However they are worded, all statements below give machine-learned estimates of the named method's results, not calculations or measurements. Some random noise has been added.

The ML-r2SCAN+rVV10 number for the relaxed separation energy per unit area of a film of Bi (0001) on HfSi2 (111) with H at an areal density of 12.3 nm^-2 at the interface (remark: this method has passed no lab check, and failed one on pairs that react) is 0.6 J/m2.
At the ML-r2SCAN meta-GGA level, the dopant segregation energy (positive if the dopant prefers the semiconductor interior to every interface site) for the Mn_i defect in the interfacial region of ZrGe2/Si (001) (remark: an idealized interface) is -1.64 eV.
What does ML-r2SCAN meta-GGA give for the minimum segregation energy (interface minus semiconductor interior, at the most favourable site) of the S_Si substitutional defect at the junction of a-Ta0.6Si0.4O2.3 and Si (001) (remark: an idealized interface; a learned potential made the glass)? -1.1 eV.
If you need the binding energy (positive if they attract) (between neutral defects) for Bi on Ge's site next to interstitial Hf in diamond-cubic Ge (Fd-3m), ML-HSE06 hybrid DFT gives 0.15 eV.
The short answer is that the ML-r2SCAN meta-GGA best-site segregation energy for a substitutional B atom at the interface of Ni3Sn4 (relaxed from COD 2106093) on Si (001) (remark: an idealized interface) is -0.6 eV.
Within ML-HSE06 hybrid DFT, the Eb (neutral defects, isolated defects minus complex) for C-site H neighboring the S interstitial in 3C-SiC (F-43m, #216) comes to 6.8 eV.
Based on ML-HSE06 hybrid DFT, the incremental interstitial binding energy for an interstitial Mn atom attached to a monovacancy with one P substituted in its first shell in diamond cubic Si (Fd-3m) (remark: all defects neutral) is estimated at 3.5 eV.
In the ML-HSE06 hybrid DFT description of a defect pair of Nb in an interstitial position and W in an interstitial position in cadmium telluride, the binding energy of the complex (neutral pair from neutral constituents, energy released on pairing) is about 3.4 eV.
In ML-r2SCAN meta-GGA, the relaxed adhesion energy (work per area to split the interface, minimized over which surface keeps the impurity) associated with Ir (001) on IrO2 (110) with 0.55 ML of N between them (remark: not checked against measurements) is 0.76 J/m2.
Estimated energy of segregation (dopant at the optimal interface site minus dopant in the semiconductor) for the Sr5Ge3 (relaxed from COD 8101451)/Si (110) interface with As substituting for Si (remark: an idealized interface) (ML-r2SCAN meta-GGA): -1.66 eV.
We consider a complex of an interstitial Ta atom and C substituting for As in AlAs, for which the ML-HSE06 hybrid DFT pair binding energy (positive means attraction) for neutral pair from neutral constituents is about 2.27 eV.
For a Li–Re defect pair (Li_i–Re_Si) in Si, the binding energy (positive if they attract) (between neutral defects) at the ML-HSE06 hybrid DFT level of theory is 1.3 eV.
The table lists the ML-r2SCAN meta-GGA segregation energy (dopant energy at the best interface site minus that inside the semiconductor) for an extra Li atom between lattice sites at the Si (001) face beneath a layer of a-B0.9Hf0.1O1.55 (remark: an idealized interface; a learned potential made the glass) as -1.4 eV.
With exchange and correlation described by ML-HSE06 hybrid DFT, the pairing energy (isolated defects minus complex) for neutral pair from neutral constituents for germanium substituting for boron neighboring sodium substituting for boron in cubic boron arsenide is 1.9 eV.
